Estimates for ideal, clean interfaces

{"formula": "PdGa(110) (P213)/Bi12SiO20(110) (I23) stack", "xc": "ML-predicted r2SCAN+rVV10", "remark": "this method failed a lab check: work of separation", "ideal work of separation [J m-2]": 1.31}
{"formula": "Ni(001) on N-ended Ta2N(0001) (ε-Fe2N structure)", "xc": "ML-predicted r2SCAN+rVV10", "remark": "this method has passed no lab check, and failed one on pairs that react", "ideal work of separation [J m-2]": 3.25}
{"formula": "YAg(100) (Pm-3m)/Hf3AlN(021) (Cmcm) stack", "xc": "ML-predicted r2SCAN+rVV10", "ideal work of separation [J m-2]": 2.92}
{"formula": "Pnnm FeP2(001) on P63/mmc InGaO3(0001)", "xc": "ML-predicted r2SCAN+rVV10", "ideal work of separation [J m-2]": 1.59}